| Crystal | Symmetry | System | Method | Defect formation energy E_form of a closely spaced antisite pair [eV] |
|---|---|---|---|---|
| Sr2GeO4 | #62 | Sr and Ge on each other's sites, charge: 0 | ML-r2SCAN | 5.08 |
| Pt3Sb | #59 | Pt and Sb on each other's sites, charge: 0 | ML-r2SCAN | 1.66 |
| Hf7PdO16 | Immm | Pd and Hf on each other's sites, charge: 0 | ML-r2SCAN | 0.99 |
| YSi16Ge2AsIr16 | #44 | Ge and Si on each other's sites, charge: 0 | ML-r2SCAN | -0.21 |
| Sc2PdGe3 | P63/mmc | Ge and Pd on each other's sites, charge: 0 | ML-r2SCAN | 0.94 |
| Cs3LaBi2O6 | P-3m1 | La and Bi on each other's sites, charge: 0 | ML-r2SCAN | 1.86 |
| Al3Zr3C5 | #194 | Al and Zr on each other's sites, charge: 0 | ML-r2SCAN | 3.28 |
| rhombohedral YOCl | - | Cl and Y on each other's sites, charge: 0 | ML-r2SCAN | 8.92 |